| Compound | Method | Remark | Formation energy [eV/atom] |
|---|---|---|---|
| amorphous Hf70Al21Zr6Ti3 oxide | ML-r²SCAN+rVV10 | a learned potential made the glass | -3.63 |